1. cubic Ca6In2NF (Fm-3m): ML-r²SCAN C11 68 GPa
2. TiAlCd5Fe15Ir3 (P-4m2): ML-r²SCAN C11 216 GPa